crystal & symmetry & theory & strongest infrared line's intensity [km/mol] \\
\hline
Mg1 Se2 Zn1 & P$\bar{4}$m2 & ML-r2SCAN meta-GGA & 368 \\
Be1 Cu1 Ga1 S4 Zn1 & P222$_1$ & ML-r²SCAN+rVV10 and PBEsol+U & 658 \\
Bi1 O3 Y1 & C2/c & ML-r2SCAN meta-GGA & 643 \\
Fe1 Mo1 O3 & Pnma & ML-r²SCAN+U and HSE06 & 930 \\